Estimated by a model fitted to DFT

Crystal; Symmetry; Case; Method; Remark; Result
4H-SiC; -; single Cl atom replacing C with La on the C sublattice as its nearest neighbour; ML-predicted HSE06; -; binding energy (positive if they attract) (Cl_C(+1) + La_C(-1) → Cl_C–La_C(0)) 1.07 eV
monoclinic HfO2; P21/c; complex of substitutional Ta on the Hf sublattice and a Cu_i interstitial; ML-estimated HSE06; shallow levels aren't counted; -1/-2 thermodynamic level (from VBM) 5.43 eV
α-Al2O3; -; F substituting for O paired with an extra, interstitial O atom; ML-predicted HSE06; -; stabilization energy of the pair in F_O(+1) + O_i(+1) → F_O–O_i(+2) -0.21 eV
Si; Fd-3m; -1 state of I(Si) diffusing via V(Si), diamond-cubic; ML-estimated r2SCAN; -; energy barrier for diffusion (excluding formation) 1.77 eV
orthorhombic Si2N2O; -; one Ga atom in place of a host Si atom in the first coordination shell of the Al_Si substitutional defect; ML-HSE06; -; binding energy (positive if they attract) (Fermi level at the conduction band's bottom) -0.84 eV
ZB GaAs; -; Na interstitial beside a V_Ga vacancy; ML-predicted HSE06; shallow levels aren't counted; ε(-1/-2) above the valence band maximum 0.15 eV
bulk 2H-MoS2; -; extra Mn atom between lattice sites adjacent to the Sr_Mo substitutional defect; ML-predicted HSE06; -; binding energy (positive if they attract) (Sr_Mo(-1) + Mn_i(+2) → Sr_Mo–Mn_i(+1)) 1.48 eV
α-quartz SiO2; -; Lu_Si-Li_i complex; surrogate HSE06; -; binding energy (positive if they attract) (Lu_Si(-1) + Li_i(-1) → Lu_Si–Li_i(-2)) 0.12 eV
wurtzite GaN; P63mc; O_N-Li_i pair; surrogate HSE06; shallow levels aren't counted; (+2/0) level measured from the valence band maximum 3.09 eV
wurtzite AlN; P63mc; substitutional titanium on the aluminum sublattice beside manganese at an aluminum site; ML-estimated HSE06; shallow levels aren't counted; energy of the +1/0 transition above the valence band top 1.69 eV
beta-Ga2O3; C2/m; extra F atom between lattice sites with Cd occupying one Ga site as its nearest neighbour; ML-HSE06; shallow levels aren't counted; ε(+1/0) above the valence band maximum 0.41 eV
diamond; -; O at a C site beside Ba replacing a C atom; ML-HSE06; -; energy gain upon Ba_C(0) + O_C(0) → Ba_C–O_C(0) 6.08 eV
h-BN; P63/mmc; C occupying one N site with Zn on the B sublattice as its nearest neighbour; ML-predicted HSE06; -; binding energy (positive if they attract) (C_N(+1) + Zn_B(+1) → C_N–Zn_B(+2)) 1.86 eV
wurtzite ZnO; -; V_Zn vacancy next to interstitial iron; ML-estimated HSE06; -; neutral binding energy 6.14 eV
ZrSiO4; -; C_O bound to a nearest-neighbour O vacancy, q = -2, zircon-type; ML-r2SCAN; -; migration barrier 3.88 eV
TiSi2; -; W_Si bound to a nearest-neighbour Si vacancy, C54; ML-estimated r2SCAN; -; migration barrier 1.74 eV
In0.5Ga0.5As, with In and Ga in alternate (001) planes (the real alloy is mostly random); -; Ta_Ga-Na_i complex; ML-HSE06; -; binding energy of the pair in charge state +3 -0.51 eV
beta-Si3N4; -; Be_i defect as a nearest neighbour of the Si vacancy; surrogate HSE06; -; binding energy (positive if they attract) (v_Si(-4) + Be_i(+2) → v_Si–Be_i(-2)) 6.64 eV
Hf0.5Zr0.5O2 in hafnia's polar orthorhombic form, with Hf and Zr in alternate (001) planes; -; Re atom occupying a Zr site paired with a C interstitial; surrogate HSE06; shallow levels aren't counted; -4/-5 ionization level above the VBM 5.41 eV
LiTaO3; R3c; interstitial Sn diffusion, rhombohedral, charge +4; ML-predicted r2SCAN; -; migration enthalpy 3.05 eV
WSe2; -; Hf(i) with charge +4, bulk 2H; surrogate r2SCAN; -; migration barrier 1.58 eV
zinc-blende SiGe; F-43m; Bi_Ge-Li_i pair, an ordered alloy; ML-HSE06; -; binding energy (positive if they attract) (Bi_Ge(+1) + Li_i(+1) + 2 e⁻ → Bi_Ge–Li_i(0)) 0.16 eV
rock-salt MgO; -; single Cr interstitial next to the Zr_Mg substitutional defect; surrogate HSE06; -; energy released by the reaction Zr_Mg(0) + Cr_i(0) → Zr_Mg–Cr_i(0) 0.99 eV
rutile GeO2; -; complex of arsenic in place of one germanium atom and yttrium in place of one germanium atom; estimated HSE06; shallow levels aren't counted; ε(+1/0) − E_V 0.37 eV
cubic GaSb; -; single Sc atom replacing Ga next to Mg on the Ga sublattice; estimated HSE06; -; neutral-state association energy 0 eV
A-La2O3; -; Ni on the La site paired with a Si atom occupying a La site; estimated HSE06; shallow levels aren't counted; -1/-2 charge-state transition energy above the VBM 4.15 eV
m-ZrO2; -; 1NN complex of substitutional Mg on the Zr site with Ca on the Zr sublattice; ML-HSE06; shallow levels aren't counted; position of the -2/-4 level above the VBM 2.05 eV